Surrogate-model predictions

Compound	Space group	Case	Theory	Remark	Result
baddeleyite-type hafnium(IV) oxide	-	P$_{\mathrm{Hf}}$–W$_{\mathrm{Hf}}$ complex	ML-HSE	-	binding energy (positive if they attract) (P_Hf(+1) + W_Hf(+2) → P_Hf–W_Hf(+3)) 0.39 eV
HfSiO4	I41/amd	Se migration by the vacancy mechanism, zircon-type, on O's site, paired with a vacancy of O, charge -2	ML-estimated HSE	-	migration barrier 4.6 eV
Si	Fd-3m	Fe migration by the interstitial mechanism, diamond-cubic, charge +3	ML-estimated r²SCAN	-	migration barrier 0.9 eV
zinc-blende SiGe	F-43m	Ge on Si's site next to interstitial Ge, an ordered alloy	ML-predicted HSE	shallow levels aren't counted	transition level above valence band (+2/0) 0.45 eV
4H-carborundum	P6$_{3}$mc	As$_{\mathrm{Si}}$–Br$_{\mathrm{Si}}$ complex	surrogate HSE	shallow levels aren't counted	transition level above valence band (+3/+2) 0.54 eV
wurtzite aluminium nitride	-	Sn$_{\mathrm{Al}}$–Fe$_{\mathrm{i}}$ complex	ML-estimated HSE	-	binding energy (positive if they attract) (Fermi level at the valence band's top) -1.57 eV
bixbyite yttrium sesquioxide	-	Li$_{\mathrm{Y}}$–Sn$_{\mathrm{Y}}$ complex	estimated HSE	shallow levels aren't counted	transition level above valence band (-1/-3) 4.42 eV
beta-Ga2O3	C2/m	interstitial O next to interstitial vanadium (V, which isn't a vacancy)	ML-HSE	-	binding energy (positive if they attract) (between neutral defects) 3.15 eV